formula & symmetry & theory & effective mass of electrons [mₑ] \\
\hline
Sc2ZrO5 & P31m & ML-r²SCAN+rVV10 & 1.62 \\
ordered Sc0.25Al0.75N & Amm2 & ML-DFT-r2SCAN & 0.52 \\
NaSH·H2O & C2/m & ML-r²SCAN+rVV10 & 0.46 \\
Pb10O4(BO3)3I3 & Cc & ML-DFT-r2SCAN & 0.82 \\
B5 O10 Ta1 & P21/c & ML-DFT-r2SCAN & 5.8 \\
C2 Hf1 N5 Sc1 & P3c1 & ML-r²SCAN+rVV10 & 1.15 \\
Sr2CaGe3Se3O3 & P-1 & ML-DFT-r2SCAN & 0.47 \\
Al1 N1 O2 Zn2 & Cmc21 & ML-DFT-r2SCAN & 0.28 \\